Calculated results with some random noise added

Within approximate HSE06, the complex formed by Si-site C and a H interstitial in beta-silicon nitride (remark: C_Si(-4) can rearrange into a lower defect; some electrons of C_Si(-4) may be the host's own; C_Si(-4) may not be converged) is found to have a binding energy of the complex for Fermi energy at the conduction band edge (energy cost of separating the pair) of 0.46 eV.

In on Zn's site next to a vacancy of Zn in zinc-blende ZnSe (F-43m) was studied in approximate HSE06, where its binding energy of the complex for In_{Zn}^+1 + v_{Zn}^-1 -> (In_{Zn}–v_{Zn})^0 (energy cost of separating the pair) equals 0.39 eV.

Within approximate HSE06, F on S's site next to W on Mo's site in 2H-MoS2 (P63/mmc) is found to have a binding energy of the complex for F_{S}^0 + W_{Mo}^0 -> (F_{S}–W_{Mo})^0 (energy cost of separating the pair) of 0.15 eV.

Within approximate HSE06, the complex formed by a monovacancy and a F interstitial in diamond-cubic germanium (No. 227) is found to have a (-2/-1) thermodynamic transition level below the conduction band edge of 0.6 eV.

Within approximate HSE06, the complex formed by Al-site Zn and a H interstitial in w-aluminum nitride is found to have a binding energy of the complex for neutral defects (energy cost of separating the pair) of 4.58 eV.

Within approximate HSE06, the complex formed by Si-site B and a Na interstitial in α-quartz silica (No. 154) is found to have a (0/+1) thermodynamic transition level above the valence band edge of 0.92 eV.

Within approximate HSE06, Cl on C's site next to N on C's site in 4H-SiC (P63mc) (remark: Cl_C–N_C(+4) may not be converged) is found to have a (+3/+4) thermodynamic transition level above the valence band edge of 0.93 eV.

The complex formed by Zr-site Hf and Zr-site La in monoclinic zirconium dioxide was studied in approximate HSE06 (remark: the host may rearrange around Hf_Zr–La_Zr(+1)), where its (0/+1) thermodynamic transition level above the valence band edge equals 0.48 eV.